Properties predicted by machine learning for materials that may not exist.

[ML-r2SCAN+rVV10 with HSE06 band edges] Ti-ended orthorhombic perovskite-type CaTiO₃(010) with an Ag(001) overlayer: barrier height ΦBn = 0.34 eV
[ML-r2SCAN+rVV10 with HSE06 band edges] CuZn(110) on NaTaO3(010) (orthorhombic perovskite structure): barrier height ΦBn = 0.57 eV
[ML-r2SCAN+rVV10 with HSE06 band edges] ZrO₂(101) (tetragonal zirconia type) with a La(001) overlayer: barrier height ΦBn = 0.87 eV
[ML-r2SCAN+rVV10 with HSE06 band edges] matlockite-type LaOCl(001) with a Tl(0001) overlayer: barrier height ΦBn = 1.19 eV
[ML-r2SCAN+rVV10 with HSE06 band edges] rock salt-type BaO(110) with a Zn(0001) overlayer: barrier height ΦBn = 0.63 eV
[ML-r2SCAN+rVV10 with HSE06 band edges] SiC(10−10) (4H type) with an Ir(111) overlayer: barrier height ΦBn = 1.94 eV
[ML-r2SCAN+rVV10 with HSE06 band edges] andalusite-type Al₂SiO₅(001) with an Ag(001) overlayer: barrier height ΦBn = 3.48 eV
[ML-r2SCAN+rVV10 with HSE06 band edges] Al-ended γ-LiAlO2-type LiAlO₂(101) with an Ag(001) overlayer: barrier height ΦBn = 3.25 eV
[ML-r2SCAN+rVV10 with HSE06 band edges] zabuyelite-type Li₂CO₃(001) with a V(110) overlayer: barrier height ΦBn = 2.58 eV
[ML-r2SCAN+rVV10 with HSE06 band edges] wolframite-type MgWO₄(010) with a Mo(110) overlayer: barrier height ΦBn = 0.50 eV
[ML-r2SCAN+rVV10 with HSE06 band edges] X1 oxyorthosilicate-type La₂SiO₅(−101) with a Nb(110) overlayer: barrier height ΦBn = 1.94 eV
[ML-r2SCAN+rVV10 with HSE06 band edges] zinc blende-type BP(110) with a Mo(110) overlayer: barrier height ΦBn = 1.27 eV
[ML-r2SCAN+rVV10 with HSE06 band edges] β-YF3-type YF₃(010) with an Ir(111) overlayer: barrier height ΦBn = 4.54 eV
[ML-r2SCAN+rVV10 with HSE06 band edges] M′-fergusonite-type YTaO₄(−111) with a TiAl(101) overlayer: barrier height ΦBn = 1.32 eV
[ML-r2SCAN+rVV10 with HSE06 band edges] β-NaFeO2-type LiGaO₂(010) with an Au(001) overlayer: barrier height ΦBn = 2.20 eV
[ML-r2SCAN+rVV10 with HSE06 band edges] rhombohedral oxyfluoride-type YOF(0001) with a Li(110) overlayer: barrier height ΦBn = 1.20 eV